1L-MoS2 on a TaS2 electrode | ML-r2SCAN+rVV10 with HSE06 band edges (remark: this method failed a lab check) | barrier height ΦBn 1.71 eV
1L-α-In2Se3 (tetrahedral In down) on a Ti2CCl2 electrode | ML-r2SCAN+rVV10 with HSE06 band edges (remark: this method failed a lab check) | barrier height ΦBn 0.72 eV
1L-HfS2 on a Sc(0001) electrode | ML-r2SCAN+rVV10 with HSE06 band edges (remark: this method failed a lab check) | barrier height ΦBn 0.34 eV
monolayer GaSe on ZrSiS | ML-r2SCAN+rVV10 with HSE06 band edges (remark: this method failed a lab check) | barrier height ΦBn 1.49 eV
1L-Bi2Se3 on a NiAl(110) electrode | ML-r2SCAN+rVV10 with HSE06 band edges (remark: this method failed a lab check) | barrier height ΦBn -0.71 eV
monolayer MoSe2 on Ag(110) | ML-r2SCAN+rVV10 with HSE06 band edges (remark: this method failed a lab check) | barrier height ΦBn 0.44 eV
1L-BiOBr on a Fe(110) electrode | ML-r2SCAN+rVV10 with HSE06 band edges (remark: this method failed a lab check) | barrier height ΦBn -0.56 eV
1L-WSi2N4 on a VTe2 electrode | ML-r2SCAN+rVV10 with HSE06 band edges (remark: this method failed a lab check) | barrier height ΦBn 1.78 eV
1L-ZrS3 on a RhTe2 electrode | ML-r2SCAN+rVV10 with HSE06 band edges (remark: this method failed a lab check) | barrier height ΦBn 0.48 eV
1L-α-In2Se3 (octahedral In down) on an Al(100) electrode | ML-r2SCAN+rVV10 with HSE06 band edges (remark: this method failed a lab check) | barrier height ΦBn -0.01 eV
1L-MoS2 on a NiTe2 electrode | ML-r2SCAN+rVV10 with HSE06 band edges (remark: this method failed a lab check) | barrier height ΦBn 0.54 eV
monolayer SnO on HfTe2 | ML-r2SCAN+rVV10 with HSE06 band edges (remark: this method failed a lab check) | barrier height ΦBn 2.63 eV